Surrogate-model predictions

{"formula": "ScTaO4(110) (P2/c)/YAlO3(001) (Pnma)", "xc": "ML-estimated r2SCAN+rVV10", "work of separation W_sep [J m-2]": 1.9}
{"formula": "FePt(100) (P4/mmm)/MoO2(100) (P2_1/c)", "xc": "ML-estimated r2SCAN+rVV10", "work of separation W_sep [J m-2]": 2.2}
{"formula": "Al3Sc(111) coating on Al2O3(0001) (corundum structure)", "xc": "ML-estimated r2SCAN+rVV10", "remark": "this method failed a lab check: a work of adhesion's change between two substrates", "work of separation W_sep [J m-2]": 1.2}
{"formula": "NbSb2(10-1) (C2/m)/DyH2(111) (Fm-3m)", "xc": "ML-estimated r2SCAN+rVV10", "work of separation W_sep [J m-2]": 1.4}